The following values are all machine-learning estimates of the named functional's results, rather than calculations or measurements. Some random noise has been added.

The segregation energy (best interface site versus semiconductor bulk, negative values favour pile-up) for the RhSi/SiGe(110) interface with Be on a host lattice site (remark: an idealized interface), according to ML-predicted r2SCAN, is about -1.01 eV.
The ML-predicted HSE06 functional places the binding energy (isolated defects minus complex) for neutral pair from neutral constituents for Mn on Si's site next to Sb on N's site in beta-Si3N4 (P63/m) at about 2.3 eV.
The binding energy (positive if they attract) (between neutral defects) obtained with ML-predicted HSE06 for a Cl–N defect pair (Cl_{i}–N_{i}) in InP (indium(III) phosphide) is 1.8 eV.
Checked the ML-predicted r²SCAN+rVV10 interfacial work of separation (both surfaces relaxed, impurity retained by the one that binds it more strongly) for the Pd(111)/Pt-terminated PtCoO₂(0001) interface after the addition of F impurities at 8.3e14 cm⁻² (remark: this method has passed no lab check, and failed one on pairs that react) and got 2.2 J/m².
Estimated binding energy E_b (> 0 is attractive) for neutral defects for the gold–oxygen complex (Au_i–O_Si) in zinc blende SiGe (ordered mixed crystal) (ML-predicted HSE06): 2.5 eV.
The ML-predicted HSE06 number for the binding energy (positive if they attract) (between neutral defects) of a substitutional gallium impurity complexed with a substitutional zinc impurity in diamond-cubic Ge (Fd-3m) is about -0.1 eV.
Checked the ML-predicted HSE06 binding energy of the added interstitial for the complex formed when the Fe_i defect joins the vacancy-dopant cluster Se4V in diamond cubic Si (Fd-3m) (remark: all defects neutral) and got 0.8 eV.
The short answer is that the ML-predicted HSE06 incremental interstitial binding energy for Co at an interstitial site trapped by a vacancy with one As on neighbouring lattice sites in diamond cubic Si (Fd-3m) (remark: all defects neutral) is 3.9 eV.
In this work, the relaxed interfacial work of separation for W(110) on PtSi(111) with N at a coverage of 2/3 ML where the two meet (remark: not checked against measurements) at the ML-predicted r2SCAN level is 1.7 J/m².
Within ML-predicted HSE06, the binding energy Eb (neutral defects, positive if bound) for Cl on Si's site next to interstitial Zn in diamond cubic Si (Fd-3m) comes to about 2.7 eV.
At the ML-predicted HSE06 level, the complex binding energy for neutral pair from neutral constituents (energy released on pairing) for the complex formed by vanadium at an interstitial site and selenium substituting for germanium in zinc-blende SiGe (an ordered alloy) is 1.12 eV.
The ML-predicted r²SCAN+rVV10 data give the interfacial work of separation (both surfaces relaxed, impurity retained by the one that binds it more strongly) for an interface holding an amount of F equivalent to 0.20 ML between Ni(111) and TaN-terminated ε-TaN-structured TaN(112̄1) (remark: this method has passed no lab check, and failed one on pairs that react) as 1.65 J/m².
With the ML-predicted HSE06 functional, the binding energy (neutral defects, positive if bound) for a sulfur–nitrogen defect pair (S_O–N_O) in HfO₂ (Pca2₁) works out to 0.10 eV.
With ML-predicted HSE06, the association energy (neutral pair from neutral constituents, positive if bound) for a Ca-for-Ga substitution paired with a S-for-As substitution in gallium arsenide is about 2.3 eV.
In this work, the interfacial work of separation (both surfaces relaxed, impurity retained by the one that binds it more strongly) for Rh(001) bonded to tetragonal zirconia-structured HfO₂(001) with 7.9 O atoms per square nanometre in between (remark: not checked against measurements) at the ML-predicted r2SCAN level is 0.7 J/m².
In the ML-predicted HSE06 description of the chlorine–palladium complex (Cl_i–Pd_Ge) in α-Ge, the pair binding energy (positive means attraction) for neutral pair from neutral constituents is about 1.0 eV.
